Estimates, from a fitted model

For each compound: ML-estimated heat conductivity [W/m·K]; ML-estimated Debye temperature θ_D [K]; ML-estimated enthalpy of formation [eV/atom]
Mn0.3Fe0.7Si2As3: 5.2 355 -0.21
Mg2Ge0.9Si0.1: 4.26 489 -0.35
Pd2CF12: 1.84 239 -1.5
Al2Ni5: 30.3 459 -0.45
CaCuOSe: 4.54 261 -1.6
ZnSnPSb: 2.96 279 -0.20
VS5: 3.21 221 -0.48
CsCr2In2F13: 1.68 300 -2.9
Ag4B3Sb3Se14: 0.53 152 -0.22
CuSe2O6F2: 2.09 230 -1.0
NiO0.98S0.02: 22.3 594 -1.2
YO3: 3.81 458 -2.5
La0.51Ce0.49Co2P2: 4.62 445 -1.0
Rb2ZrSeO6: 3.19 456 -2.2
Yb2Dy2Lu2Si6O21: 4.25 477 -3.5
ErPtBi (space group F-43m): 2.61 206 -1.1
LaErAs2: 2.32 289 -1.6
NdHSe: 3.23 321 -1.6
Yb3Ga5O12: 5.9 507 -2.9
K2CaZn2F8: 1.73 354 -3.1
DyMgSb: 12.6 275 -0.8
InAs0.17Sb0.83: 5.5 211 -0.16
CsGd(WO4)2: 2.52 282 -2.7
Ho1.99Ni0.01O3 (space group Ia-3): 8.8 390 -3.9
NbFeTa: 14.4 332 -0.11
Lu3Ga5S12: 2.13 286 -1.4
KYAl2F10: 2.39 462 -4.0
KCd3I7: 0.378 108 -0.9
AlIn2Te4 (space group C2/m): 0.68 162 -0.52
Ir2Ru: 116 457 -0.02
GaSiS3: 2.85 273 -0.9
Tb2Ni12S7: 4.01 358 -0.73